Learned estimates of DFT results (not calculations)

GaAs/Al0.125Ga0.875As on Zn0.125Cd0.875Se(001)
functional: ML-HSE06+SOC
remark: this method failed a lab check
CBM of Al0.125Ga0.875As relative to GaAs: 0.11 eV

C12H14N2OS (space group P-1, triclinic), point defect H_N, defect formation energy minimized over growth conditions
functional: ML-r2SCAN with HSE06 band edges
remark: further charges may be stable
defect formation energy E^f for a mid-gap Fermi level: 0.75 eV